compound & symmetry & theory & predicted bandgap energy [eV] \\
\hline
TiCuMo2O8 & P2/c, monoclinic & ML-DD-r2SCANH with spin-orbit coupling & 1.1 \\
CsCaSb & P4/nmm, tetragonal & ML-HSE & 2.2 \\